Calculated results with some random noise added

crystal, space group, system, theory, remark, result
monoclinic hafnium oxide, P2_1/c, copper–carbon defect pair (Cu_i–C_O), approximate DFT-HSE06, the host may rearrange around C_O–Cu_i(-3); a level of C_O–Cu_i may be missing, transition level above valence band (-1/-3) 5.19 eV
diamond (carbon), -, lattice vacancy, approximate DFT-HSE06, -, transition level above valence band (0/-1) 2.36 eV
4H-silicon carbide, -, phosphorus–fluorine defect pair (P_C–F_C), approximate DFT-HSE06, -, transition level above valence band (+1/0) 2.53 eV
2H-tungsten disulfide, -, niobium–nitrogen defect pair (Nb_W–N_S), approximate DFT-HSE06, -, transition level above valence band (0/-1) -0.35 eV
low quartz (silica), -, zirconium–carbon defect pair (Zr_Si–C_O), approximate DFT-HSE06, C_O–Zr_Si(+2) may not be converged; the host may rearrange around C_O–Zr_Si(+1), transition level above valence band (+2/+1) 2.36 eV
diamond cubic silicon, -, oxygen–hydrogen defect pair (O_i–H_i), approximate DFT-HSE06, -, transition level above valence band (+1/-1) 0.83 eV
wurtzite gallium nitride, P6_3mc, zinc–boron defect pair (Zn_Ga–B_Ga), approximate DFT-HSE06, -, transition level above valence band (0/-1) 0.08 eV
beta-Si3N4, P63/m, Mg on Si's site next to Si on N's site, approximate DFT-HSE06, -, transition level above valence band (-2/-3) 4.58 eV
rutile SnO2, P42/mnm, Sb on Sn's site next to a vacancy of Sn, approximate DFT-HSE06, Sb_Sn–v_Sn(+1) can rearrange into a lower defect; the host may rearrange around Sb_Sn–v_Sn(+1); the host may rearrange around Sb_Sn–v_Sn(0); Sb_Sn–v_Sn can rearrange into a lower defect, transition level above valence band (+1/0) 1.28 eV
sphalerite zinc telluride, -, phosphorus–phosphorus defect pair (P_Te–P_Te), approximate DFT-HSE06, -, transition level above valence band (0/-2) 0.27 eV
sapphire (alumina), -, hydrogen–titanium defect pair (H_i–Ti_Al), approximate DFT-HSE06, -, transition level above valence band (+2/+1) 3.89 eV
hexagonal lanthanum oxide, P-3m1, hydrogen–silicon defect pair (H_i–Si_La), approximate DFT-HSE06, -, transition level above valence band (+2/0) 3.51 eV
monoclinic zirconia, -, lanthanum–germanium defect pair (La_Zr–Ge_Zr), approximate DFT-HSE06, the host may rearrange around Ge_Zr–La_Zr(+1), transition level above valence band (+2/+1) 0.95 eV
sinoite (disilicon dinitride oxide), -, nitrogen–fluorine defect pair (N_O–F_O), approximate DFT-HSE06, F_O–N_O(-2) has rearranged away from the named sites, transition level above valence band (0/-2) 4.64 eV
ordered Hf0.5Zr0.5O2, Pc, "yttrium–aluminum defect pair (Y_Hf–Al_Zr), alloy with ordered site occupancy", approximate DFT-HSE06, the host may rearrange around Al_Zr–Y_Hf(+1), transition level above valence band (+1/0) 0.31 eV
2H-molybdenum disulfide, P6_3/mmc, nitrogen–chlorine defect pair (N_S–Cl_S), approximate DFT-HSE06, -, transition level above valence band (0/-1) 1.95 eV